# Neural-network predictions for possibly hypothetical materials

ML-DFT-HSE06 run on Li₂Cu₂O₃ [#58] finished: electronic permittivity = 4.30
ML-DFT-HSE06 run on LaYS₄ [#4] finished: predicted band gap = 1.24 eV
ML-DFT-HSE06 run on CuInO2 [P63/mmc], Cl on O's site (remark: further charges may be stable) finished: transition level above valence band (0/-1) = 1.81 eV
ML-DFT-r2SCAN run on (111)-oriented CaLaPtGe₃ surface [#69] finished: surface energy = 0.91 J/m²
ML-DFT-r2SCAN run on SrCa₂P₂O₈ [#148] finished: hole mass = 5.9 m_e
ML-DFT-r2SCAN run on Co23Bi2As12P11 [P3m1], (10-12) surface finished: surface energy = 1.21 J/m²
ML-r2SCAN+rVV10 with HSE06 band edges run on hexagonal AgCoO₂(101̄2) covered by hexagonal Hf(101̄1) (remark: this method failed a lab check) finished: electron barrier = 0.91 eV
ML-HSE06+SOC run on InₓGa₁₋ₓAs (x = 0.0625)/InₓAl₁₋ₓP (x = 0.5625) heterojunction, pseudomorphic on AlAs₀.₈₇₅Sb₀.₁₂₅(001) (remark: this method failed a lab check) finished: electron barrier from the first layer into the second = 0.39 eV
ML-r2SCANh run on Bi₂SeO₆ [#14] finished: predicted band gap = 4.54 eV
an ML model of the study of adsorption in HSE06+D4 (starting from r2SCAN's structures) run on (001)-oriented Hf₆Ni₂S surface [#12] finished: adsorption energy of H by HSE06+D4 = -1.41 eV
ML-r2SCAN+rVV10 run on (010)-oriented Ce₂Gd₂B₂S₉ surface [#2] finished: ionization potential = 4.95 eV
ML-DFT-r2SCAN run on Y₃Nb₂CoS₂N₄ [#139] finished: shear modulus = 88 GPa